Properties predicted by machine learning for real and hypothetical materials (not calculations).

We ran ML-r2SCAN+rVV10 on an orthorhombic (AsO2)NbF6(100) slab (#65) and found that its IP is 10.0 eV.
When amorphous Si29.7Y4.7Ta1.8O49.1N14.7 is calculated with an ML model of a learned potential, the specific mass is 3.1 g/cm³.
When amorphous La/B-doped SiO2 (7 cation % La and 5 cation % B) is calculated with ML-r2SCAN+rVV10 (remark: a learned potential made the glass), the gravimetric density is 2.5 g/cm³.
When a hexagonal RbGa3Pt2(10-10) slab (#191) is calculated with ML-r2SCAN, the surface energy is 0.5 J/m2.
We ran ML-r2SCAN with HSE06 band edges on Nb3Sb on top of diamond(001) (remark: this method failed a lab check) and found that its electron barrier height is 3.9 eV.
We ran ML-r2SCAN on a neutral Ir vacancy in RuIr2Cu (P4/mmm) (Ir-rich) and found that its E_form is 1.7 eV.
We ran ML-r2SCAN on amorphous Al26.8Ta9.4O63.8 (remark: a learned potential made the glass) and found that its per-atom formation energy is -3.1 eV/atom.
When Cr15Co3Ni8Ir12Au2 (P-4m2) is calculated with ML-r2SCAN, the B0 is 210 GPa.
When rhombohedral Mg5Os2SnSb2Te4 (#160) is calculated with ML-HSE06, the estimated bandgap energy is 0.4 eV.
We ran ML-r2SCAN on a tetragonal TaHf4C5(310) slab (#87) and found that its vacuum work function is 3.7 eV.
We ran ML-HSE06 + spin-orbit coupling on CdTe/ZnTe on GaSb(110) (remark: this method failed a lab check) and found that its conduction band discontinuity ΔEc (positive if higher in the second layer) is 0.5 eV.
When Nb on Zr's site in ZrBeP2 (I-42d) is calculated with an ML model of the study of a defect (r2SCAN, against HSE06's band edges) (remark: further charges may be stable), the defect formation energy for a midgap Fermi level, minimized over the allowed atomic chemical potentials is 1.2 eV.